Formula	Symmetry	Case	Method	Result
BiSnF5	Cm	-	ML-r²SCAN+rVV10	electron density of states mass 1.44 m_e
InAg6Se4	R-3m	-	ML-r2SCAN meta-GGA	resistivity times mean free path 47.8 ×10⁻¹⁶ Ω m²
MgZn3O4	Pmn2_1	(010) surface, from the bulk band edges	ML-r2SCAN meta-GGA	electron affinity 4.42 eV
Na2CaCdAs2	Pmc2_1	-	ML-r2SCAN meta-GGA	electron polaron mass 0.106 m_e
C10H18Hf8CrO2	P-1	-	ML-r²SCAN+rVV10	estimated least direct gap 0.85 eV
Ru12Al3Bi	P4/mmm	-	ML-r2SCAN meta-GGA	rms Fermi velocity 3.08 ×10⁵ m/s
WPtIr4	Cmmm	-	ML-r2SCAN meta-GGA	resistivity times mean free path along best axis 7.7 ×10⁻¹⁶ Ω m²
Zr6AgZn5	Immm	-	ML-r2SCAN meta-GGA	unscreened plasma energy of free electrons 2.58 eV